Machine-learning estimates, not calculations

P63/mmc MnSb(10-10) on Ima2 Ba2In2O5(100)
functional: ML-predicted r²SCAN+rVV10
remark: this method failed a lab check: work of separation
work of interfacial separation: 2.32 J m⁻²

LaMg(100)/YMg(110)
functional: ML-predicted r²SCAN+rVV10
work of interfacial separation: 1.52 J m⁻²

YB12(110)/NbRuSb(110)
functional: ML-predicted r²SCAN+rVV10
remark: this method failed a lab check: work of separation
work of interfacial separation: 3.32 J m⁻²

Cmcm VB(111) on Pm-3m YAg(100)
functional: ML-predicted r²SCAN+rVV10
work of interfacial separation: 3.22 J m⁻²

Cr2AlC(0001)/Ba3SnO(111)
functional: ML-predicted r²SCAN+rVV10
work of interfacial separation: 2.32 J m⁻²

RuAl(111)/TiAl3(101)
functional: ML-predicted r²SCAN+rVV10
work of interfacial separation: 5.67 J m⁻²

P63/mmc Ru(10-10) on F-43m LiZnP(110)
functional: ML-predicted r²SCAN+rVV10
remark: this method failed a lab check: work of separation
work of interfacial separation: 2.73 J m⁻²

ZrTe2(0001)/BaCu4S3(010)
functional: ML-predicted r²SCAN+rVV10
remark: this method failed a lab check: work of separation
work of interfacial separation: 0.48 J m⁻²

I4/mcm Ta2Ni(101) on P63/mmc Sm(0001)
functional: ML-predicted r²SCAN+rVV10
work of interfacial separation: 3.38 J m⁻²

R-3m As(0001) on Pm-3n V3Ge(111)
functional: ML-predicted r²SCAN+rVV10
work of interfacial separation: 3.16 J m⁻²

LiTl(100)/GaP(100)
functional: ML-predicted r²SCAN+rVV10
remark: this method failed a lab check: work of separation
work of interfacial separation: 1.4 J m⁻²

Pm-3m YMg(100) on P63/mmc Ti3AlC2(0001)
functional: ML-predicted r²SCAN+rVV10
work of interfacial separation: 2.64 J m⁻²

RbLuSe2(10-14)/SrAs(10-10)
functional: ML-predicted r²SCAN+rVV10
work of interfacial separation: 0.63 J m⁻²

InSb(100)/Mg2NF(001)
functional: ML-predicted r²SCAN+rVV10
work of interfacial separation: 0.65 J m⁻²

Cmcm ZrSi2(001) on Pnma InSbS3(001)
functional: ML-predicted r²SCAN+rVV10
remark: this method failed a lab check: work of separation
work of interfacial separation: 0.9 J m⁻²

Co2B(211)/ZrSiS(001)
functional: ML-predicted r²SCAN+rVV10
work of interfacial separation: 1.46 J m⁻²

Zr5Te4(110)/CuSe2(001)
functional: ML-predicted r²SCAN+rVV10
work of interfacial separation: 1.35 J m⁻²

Pt(100)/HfC(100)
functional: ML-predicted r²SCAN+rVV10
work of interfacial separation: 4.01 J m⁻²

TiB(001)/Sm(0001)
functional: ML-predicted r²SCAN+rVV10
work of interfacial separation: 3.23 J m⁻²

P-6m2 NbN(10-12) on I-4 Zr3Te(110)
functional: ML-predicted r²SCAN+rVV10
work of interfacial separation: 4.64 J m⁻²

I41/amd Sn(101) on Fm-3m NaI(110)
functional: ML-predicted r²SCAN+rVV10
remark: this method failed a lab check: work of separation
work of interfacial separation: 0.29 J m⁻²

I4/mmm HfH2(112) on Immm V3B4(001)
functional: ML-predicted r²SCAN+rVV10
work of interfacial separation: 3.54 J m⁻²

Zr3Al3C5(0001)/SrPd2(111)
functional: ML-predicted r²SCAN+rVV10
work of interfacial separation: 2.58 J m⁻²

TiSb2(101)/CdCl2(0001)
functional: ML-predicted r²SCAN+rVV10
remark: this method failed a lab check: work of separation
work of interfacial separation: 0.27 J m⁻²

Cmcm ScGe(111) on Pm-3m HoHg(111)
functional: ML-predicted r²SCAN+rVV10
work of interfacial separation: 2.01 J m⁻²

NiAl(110)/CoS2(100)
functional: ML-predicted r²SCAN+rVV10
work of interfacial separation: 1.63 J m⁻²

monoclinic MoO2(010)/PaIr3(100)
functional: ML-predicted r²SCAN+rVV10
work of interfacial separation: 2.41 J m⁻²

VRh3(100)/K2HgO2(001)
functional: ML-predicted r²SCAN+rVV10
remark: this method failed a lab check: work of separation
work of interfacial separation: 0.64 J m⁻²

Cr(110)–LaInO3(010) (orthorhombic perovskite type) interface
functional: ML-predicted r²SCAN+rVV10
remark: this method failed a lab check: a work of adhesion's change between two substrates
work of separation (WoS): 3.03 J m⁻²

Ni(100)/TaTe2(20-1)
functional: ML-predicted r²SCAN+rVV10
work of interfacial separation: 1.76 J m⁻²

PtGe2(010)/TlSbTe2(0001)
functional: ML-predicted r²SCAN+rVV10
remark: this method failed a lab check: work of separation
work of interfacial separation: 0.52 J m⁻²

I4/m Hf5Te4(110) on Ibam V6Si5(110)
functional: ML-predicted r²SCAN+rVV10
work of interfacial separation: 1.72 J m⁻²